A fitted model's guesses for possibly hypothetical materials (not calculations).

cubic TiN(100)/chalcopyrite CuBS2(110) stack | ML-r²SCAN+rVV10 with HSE06 band edges (remark: this method failed a lab check) | φBn 0.77 eV
hexagonal ScTe(10-13)/monoclinic BiVO4(11-1) stack, coincidence cell 4 | ML-r²SCAN+rVV10 with HSE06 band edges (remark: this method failed a lab check) | φBn 0.23 eV
hexagonal TiB2(10-11)/cubic Cu3NbSe4(110) stack | ML-r²SCAN+rVV10 with HSE06 band edges (remark: this method failed a lab check) | φBn 0.90 eV
cubic Ni3Ge(110)/rhombohedral La4Ti3O12(0001) stack | ML-r²SCAN+rVV10 with HSE06 band edges (remark: this method failed a lab check) | φBn 0.81 eV
B2 HoMg(100)/cubic KHgF3(100) stack | ML-r²SCAN+rVV10 with HSE06 band edges (remark: this method failed a lab check; 4f levels left out) | φBn -0.24 eV
fcc Pt(111)/orthorhombic GeF2(011) stack | ML-r²SCAN+rVV10 with HSE06 band edges (remark: this method failed a lab check) | φBn 3.08 eV
Pm-3m TbHg(110) on F-43m InP(110) | ML-r²SCAN+rVV10 with HSE06 band edges (remark: this method failed a lab check; 4f levels left out) | φBn 0.17 eV
B2 YAg(100)/rhombohedral NaHF2(01-12) stack | ML-r²SCAN+rVV10 with HSE06 band edges (remark: this method failed a lab check) | φBn 1.13 eV